Nb1 P2 Pt1 (R-3, no. 148) by ML-r2SCAN => predicted band gap 0.00 eV
Nb1 O8 Ta1 Tm2 (Ama2, no. 40), (010) surface by ML-r2SCAN => surface energy 0.93 J/m2
B1 Li2 Na1 O8 P2 (P-1, no. 2) by ML-r2SCAN => electronic permittivity by r2SCAN 2.41
film of cubic GaAs (110) on cubic C (111) by ML-r2SCAN+rVV10 (remark: this method failed a lab check) => work of separation 3.13 J/m²